Properties predicted by machine learning for possibly hypothetical materials

When ScIn3 on H-terminated diamond(001) is calculated with ML-r2SCAN with HSE06 band edges (remark: this method failed a lab check), the E_c − E_F at the interface is 4.80 eV. We ran ML-r2SCAN with HSE06 band edges on the Fe₃Sn/CdSe(0001) interface (remark: this method failed a lab check) and found that its E_c − E_F at the interface is -0.11 eV. When the ScAg/diamond(001) interface is calculated with ML-r2SCAN with HSE06 band edges (remark: this method failed a lab check), the E_c − E_F at the interface is 4.19 eV. We ran ML-r2SCAN with HSE06 band edges on the WIr₃/InGaP₂(001) interface (remark: this method failed a lab check) and found that its E_c − E_F at the interface is 0.77 eV. When the MgGa₂/α-Ga₂O₃(0001) interface is calculated with ML-r2SCAN with HSE06 band edges (remark: this method failed a lab check), the E_c − E_F at the interface is 0.13 eV. When the AuSn/diamond(110) interface is calculated with ML-r2SCAN with HSE06 band edges (remark: this method failed a lab check), the E_c − E_F at the interface is 4.07 eV. We ran ML-r2SCAN with HSE06 band edges on the VP/AlGaN₂(0001) interface (remark: this method failed a lab check) and found that its E_c − E_F at the interface is 1.94 eV. When the VGe₂/3C-SiC(001) interface is calculated with ML-r2SCAN with HSE06 band edges (remark: this method failed a lab check), the E_c − E_F at the interface is 0.43 eV. When the AuSb₂/InAlAs₂(110) interface is calculated with ML-r2SCAN with HSE06 band edges (remark: this method failed a lab check), the E_c − E_F at the interface is 0.68 eV. When the Fe₃Si/GaN(0001) interface is calculated with ML-r2SCAN with HSE06 band edges (remark: this method failed a lab check), the E_c − E_F at the interface is 1.06 eV. When the NbIr₃/CdS(0001) interface is calculated with ML-r2SCAN with HSE06 band edges (remark: this method failed a lab check), the E_c − E_F at the interface is 0.00 eV. We ran ML-r2SCAN with HSE06 band edges on the Ca₂In/F-terminated diamond(001) interface (remark: this method failed a lab check) and found that its E_c − E_F at the interface is 0.46 eV. When the HfCo₂/GaN(10-10) interface is calculated with ML-r2SCAN with HSE06 band edges (remark: this method failed a lab check), the E_c − E_F at the interface is 0.84 eV. When the PtGe₂/AlN(10-10) interface is calculated with ML-r2SCAN with HSE06 band edges (remark: this method failed a lab check), the E_c − E_F at the interface is 2.78 eV. We ran ML-r2SCAN with HSE06 band edges on the Y₂Au/Si(001) interface, with Te segregation (remark: this method failed a lab check) and found that its E_c − E_F at the interface is 0.13 eV. We ran ML-r2SCAN with HSE06 band edges on the HfSn/SiGe(001) interface (remark: this method failed a lab check) and found that its E_c − E_F at the interface is 0.53 eV. When the MgEr/GaAs(110) interface is calculated with ML-r2SCAN with HSE06 band edges (remark: this method failed a lab check; 4f levels left out), the E_c − E_F at the interface is 0.48 eV. We ran ML-r2SCAN with HSE06 band edges on the Sc/AlN(0001) interface (remark: this method failed a lab check) and found that its E_c − E_F at the interface is 2.93 eV. When the VPt₂/GaP(001) interface is calculated with ML-r2SCAN with HSE06 band edges (remark: this method failed a lab check), the E_c − E_F at the interface is 1.19 eV. When the Al/N-terminated diamond(110) interface is calculated with ML-r2SCAN with HSE06 band edges (remark: this method failed a lab check), the E_c − E_F at the interface is 2.67 eV. When the ZrNi₂Ga/H-terminated diamond(001) interface is calculated with ML-r2SCAN with HSE06 band edges (remark: this method failed a lab check), the E_c − E_F at the interface is 4.67 eV. When the V₃Rh/β-Ga₂O₃(010) interface is calculated with ML-r2SCAN with HSE06 band edges (remark: this method failed a lab check), the E_c − E_F at the interface is 0.23 eV. We ran ML-r2SCAN with HSE06 band edges on the ScNiSi/4H-SiC(0001) interface (remark: this method failed a lab check) and found that its E_c − E_F at the interface is 1.29 eV. When the MoB/AlGaN₂(0001) interface is calculated with ML-r2SCAN with HSE06 band edges (remark: this method failed a lab check), the E_c − E_F at the interface is 2.24 eV. When Ti3SiC2 on 3C-SiC(110) is calculated with ML-r2SCAN with HSE06 band edges (remark: this method failed a lab check), the E_c − E_F at the interface is 0.44 eV. We ran ML-r2SCAN with HSE06 band edges on the Ti₃Ga/O-terminated diamond(110) interface (remark: this method failed a lab check) and found that its E_c − E_F at the interface is 3.03 eV. When the NiAs₂/Ga₂AsP(110) interface is calculated with ML-r2SCAN with HSE06 band edges (remark: this method failed a lab check), the E_c − E_F at the interface is 1.14 eV. We ran ML-r2SCAN with HSE06 band edges on the Ni₂Si/GaN(000-1) interface (remark: this method failed a lab check) and found that its E_c − E_F at the interface is 0.82 eV. When TaPt2 on diamond(111) is calculated with ML-r2SCAN with HSE06 band edges (remark: this method failed a lab check), the E_c − E_F at the interface is 4.21 eV. When the Pt₃Ga/GaN(10-10) interface is calculated with ML-r2SCAN with HSE06 band edges (remark: this method failed a lab check), the E_c − E_F at the interface is 1.31 eV. We ran ML-r2SCAN with HSE06 band edges on VSi2 on H-terminated diamond(001) (remark: this method failed a lab check) and found that its E_c − E_F at the interface is 4.91 eV. When the K/diamond(111) interface is calculated with ML-r2SCAN with HSE06 band edges (remark: this method failed a lab check), the E_c − E_F at the interface is 3.56 eV.